Within ML-r²SCAN, Ba2DyO6V [I4/m] is found to have an ε_∞ (r2SCAN) of 5.28.
CoGaIn2Rh2 [Imm2] was studied in ML-r²SCAN, where its plasma energy equals 3.27 eV.
A hydrogen interstitial in MoSSe [P63mc] was studied in ML-DD-RSH-CAM (remark: further charges may be stable), where its (+/0) CTL above the VBM equals 0.92 eV.
a CdSe/Cd0.5Hg0.5Se heterostructure, strained to GaSb (001) was studied in ML-HSE06+SOC (remark: this method failed a lab check), where its valence band offset of CdSe with respect to Hg0.5Cd0.5Se equals -0.27 eV.
Within ML-r2SCAN+U, Ag2Cl6KU [R3] is found to have a conduction-band effective mass of 0.76 m0.
Within ML-r2SCAN+rVV10, Fm-3m ScSe(100)/F-43m SiGe(110) (remark: this method failed a lab check) is found to have an interface separation energy of 1.45 J/m².
Within ML-HSE06+SOC, a Ga0.5In0.5As/In0.25Al0.75As0.5Sb0.5 heterostructure, strained to GaSb (001) (remark: this method failed a lab check) is found to have a valence band offset of In0.5Ga0.5As with respect to In0.25Al0.75As0.5Sb0.5 of 0.11 eV.
Al3Mn [Pm-3m] was studied in ML-r²SCAN, where its shear modulus G equals 65 GPa.